Surrogate-model predictions

{"compound": "4H-silicon carbide", "system": "Te–Mg defect pair (TeC–MgSi)", "method": "ML-estimated HSE06", "remark": "shallow levels aren't counted", "(+1/0) level relative to the valence band maximum [eV]": 0.52}